According to ML-r²SCAN with hybrid band edges, amorphous Ti0.9Hf0.1O2 on GaN (remark: a learned potential made the glass; this method failed a lab check) has an electron barrier of 0.7 eV. At the ML-DFT-r2SCAN level, the (105) surface plane of Rh$_5$Zn$_2$Al (I4/mmm) shows a surface energy of 2.0 J/m2. At the ML-DFT-r2SCAN level, the (110) surface plane of Cr$_2$TiS$_4$ (C2/m) shows a work function of 4.9 eV. At the ML-DFT-r2SCAN level, amorphous Zr69Si17Al14 (remark: a learned potential made the glass) shows a density of 5.8 g/cm³. According to ML-TASK, ThPSe (P4/nmm) has a predicted band gap of 0.0 eV. At the ML-DFT-r2SCAN level, the Mo(Sr) alloy at 500 K shows a free energy of segregation to grain boundaries of -2.2 eV. At the ML-DFT-r2SCAN level, the (2$\bar{1}$$\bar{1}$4) surface plane of LiMgAlF$_6$ (P$\bar{3}$1c) (from the bulk band edges) shows an ionization potential of 10.4 eV. At the ML-DFT-r2SCAN level, Ca$_2$MnCdSi$_2$O$_{10}$ (R$\bar{3}$) shows a shear modulus of 52 GPa. According to ML-r²SCAN+rVV10, amorphous silicon zirconium oxide (Zr/(Si+Zr) = 0.26) (remark: a learned potential made the glass) has a Young's modulus of 68 GPa. At the ML-DFT-r2SCAN level, Th$_3$Ni$_3$Au$_4$ (I$\bar{4}$3d) shows a predicted band gap of 0.0 eV. At the ML-DFT-r2SCAN level, a crystalline NiWC$_2$/a-HfO$_2$ stack, interfacial oxygen 2 nm⁻² (remark: a learned potential made the glass; this method failed a lab check) shows an effective work function of 4.9 eV. According to ML-HSE06+SOC, In$_{0.9375}$Al$_{0.0625}$P/Si$_{0.5}$Ge$_{0.5}$ on InP(001) (remark: this method failed a lab check) has a hole barrier from the first layer into the second of -0.8 eV.